| crystal | method | remark | electron barrier from the first layer into the second [eV] |
|---|---|---|---|
| Si0.0625Ge0.9375/Si0.25Ge0.6875Sn0.0625 interface, pseudomorphic on Ge(110) | ML-HSE06 + spin-orbit coupling | this method failed a lab check | 0.01 |
| In0.5625Ga0.4375As/In0.0625Al0.5625Ga0.375As0.4375Sb0.5625 on InP(001) | ML-HSE06 + spin-orbit coupling | this method failed a lab check | 1.04 |